Machine-learned estimates follow: all values approximate what the named method would give, and none is a calculation or measurement. Some random noise has been added.

For a film of Ga(010) on rock salt-type NaF(001) with Cr at a coverage of 1.56 ML at the interface (remark: this method failed a lab check: a work of adhesion's change between two substrates), we find the estimated r2SCAN+rVV10 relaxed separation work (lower of the values for leaving the impurity on the film or on the substrate) to be 0.7 J/m².
Turning to an overlayer of Rh(111) on lithiophosphate-type Li3PO4(110) with Zr at an areal density of 13.0 nm^-2 at the buried interface (remark: not checked against measurements), the estimated r2SCAN work of separation (relaxed separated slabs minus the joined interface, per unit area, with the impurity on its preferred side) amounts to 0.6 J/m2.
The entry for the Zn(0001)/Ti-ended 211 MAX-type Ti2AlC(0001) interface after the addition of 8.9 atoms/nm² of H (remark: this method has passed no lab check, and failed one on pairs that react) records the estimated r2SCAN+rVV10 relaxed work of separation (impurity left on the energetically preferred surface) as 1.7 J/m2.
The value we adopt for the estimated r2SCAN+rVV10 impurity-modified work of separation of the La(111)/VB(101) (CrB structure) stack with 3.9 atoms/nm² of Cl between the layers (remark: this method has passed no lab check, and failed one on pairs that react) is 2.2 J/m².
Our estimated r2SCAN estimate of the interfacial work of separation (both surfaces relaxed, impurity retained by the one that binds it more strongly) for α-MoB-type WB(110) coated with Sn(100), with 4.5 atoms/nm² of Mg at the boundary (remark: not checked against measurements) is 1.1 J/m².
